ML-r²SCAN predicts that HfGe2O6 (C2/c) has a DOS-weighted average phonon frequency ωav of 403 cm^-1.